Surrogate-model predictions

surrogate r2SCAN+rVV10 run on P-3m1 Pr2O3(0001) on Fddd Ag2SeO4(001) finished: work per unit area to separate the interface into two free surfaces = 1.38 J m-2
surrogate r2SCAN+rVV10 run on I4/mcm Ta2Si(112) on P-3m1 BaMg2As2(0001) (remark: this method failed a lab check: work of separation) finished: work per unit area to separate the interface into two free surfaces = 1.76 J m-2
surrogate r2SCAN+rVV10 run on P42/mnm TaO2(110) on P6/mmm BaAg5(10-10) finished: work per unit area to separate the interface into two free surfaces = 1.26 J m-2
surrogate r2SCAN+rVV10 run on P6422 TaSi2(10-11) deposited on Fm-3m LaSb(100) finished: work per unit area to separate the interface into two free surfaces = 1.63 J m-2
surrogate r2SCAN+rVV10 run on C2/m Pt3Si(11-1) deposited on P63/mmc La(0001) finished: work per unit area to separate the interface into two free surfaces = 3.84 J m-2
surrogate r2SCAN+rVV10 run on I4/mmm Sr4P2O(101) deposited on Fm-3m NaI(100) finished: work per unit area to separate the interface into two free surfaces = 0.52 J m-2
surrogate r2SCAN+rVV10 run on R32 Ni3Se2(10-11) deposited on P6/mmm YCu5(0001) finished: work per unit area to separate the interface into two free surfaces = 2.19 J m-2
surrogate r2SCAN+rVV10 run on P63/m PrBr3(10-10) on R-3 ZnSnF6(01-12) finished: work per unit area to separate the interface into two free surfaces = 0.27 J m-2
surrogate r2SCAN+rVV10 run on P6/mmm YCu5(10-10) deposited on P4/mmm BaNb7O9(001) finished: work per unit area to separate the interface into two free surfaces = 1.97 J m-2
surrogate r2SCAN+rVV10 run on Pb(001)/BaF2(110) (fluorite structure) (remark: this method failed a lab check: a work of adhesion's change between two substrates) finished: reversible work per unit area to separate the interface into two free surfaces = 0.27 J m-2
surrogate r2SCAN+rVV10 run on Pm-3m AuZn(111) deposited on P6/mmm YCo5(0001) finished: work per unit area to separate the interface into two free surfaces = 3.45 J m-2
surrogate r2SCAN+rVV10 run on Pm-3m TmIn3(111) deposited on P63mc InN(11-20) (remark: this method failed a lab check: work of separation) finished: work per unit area to separate the interface into two free surfaces = 1.97 J m-2